{"compound": "BiGaO2S", "space_group": "P4mm", "method": "ML-r²SCAN", "hole effective mass mh* [m_e]": 0.84}
{"compound": "CuIn2O4", "space_group": "Pnma", "system": "(001) surface", "method": "ML-r²SCAN+rVV10", "IP [eV]": 5.84}
{"compound": "AlPoTePdI3", "space_group": "C2/m", "method": "ML-r²SCAN+rVV10", "bulk modulus B0 [GPa]": 15.8}
{"compound": "TmBi2O4I", "space_group": "P4/mmm", "method": "ML-HSE06", "remark": "4f levels left out", "predicted VBM–CBM gap [eV]": 2.21}
{"compound": "Hf2Sb3Te3S4", "space_group": "P2/m", "method": "ML-HSE06", "predicted VBM–CBM gap [eV]": 0.00}
{"compound": "Zr5Si4", "space_group": "P41212", "system": "Si and Zr on each other's sites, charge: 0", "method": "ML-r²SCAN", "ΔE for site exchange of a nearby atom pair [eV]": 4.78}
{"compound": "InGaAs (In fraction 0.9375)/In0.5Al0.3125Ga0.1875As heterojunction on a (001) InP substrate", "method": "ML-HSE06 with spin–orbit coupling", "remark": "this method failed a lab check", "conduction band offset of In0.5Al0.3125Ga0.1875As with respect to In0.9375Ga0.0625As [eV]": 0.48}
{"compound": "(30-31) Mg3Zr4N6 surface", "space_group": "P6_3mc", "method": "ML-r²SCAN", "specific surface energy [J/m²]": 1.73}
{"compound": "Ni3Zn2B", "space_group": "P4_132", "method": "ML-r²SCAN, quasi-harmonic to first order", "mean linear thermal expansion coefficient at 300 K from r2SCAN [ppm/K]": 12.6}
{"compound": "Fe impurity in Ir at T = 450 K", "method": "ML-r²SCAN", "ΔG_seg at grain boundaries [eV]": -0.17}
{"compound": "Mo3Ge on top of c-BN(110)", "method": "ML-r²SCAN", "interface energy [J/m²]": 3.90}
{"compound": "Cs4Te3S3", "space_group": "P2_1/m", "method": "ML-r²SCAN+rVV10", "predicted VBM–CBM gap [eV]": 1.23}
{"compound": "(110) LaPt4Sn12 surface", "space_group": "Im-3", "method": "ML-r²SCAN", "WF [eV]": 4.22}
{"compound": "CsRb2Ag12Se9", "space_group": "P-43m", "method": "ML-PBEsol", "E_f [eV per atom]": -0.28}
{"compound": "MoP2(010)/Ca3SnO(100)", "method": "ML-r²SCAN+rVV10 with HSE06 band edges", "remark": "this method failed a lab check", "φBn [eV]": 0.74}
{"compound": "a-SiO2/a-HfO2 (oxide layer: 75% Ta + 25% Sr)", "method": "ML-r²SCAN", "remark": "a learned potential made the glass; this method failed a lab check; the HfO2 is largely crystalline", "Vth change [V]": -0.440}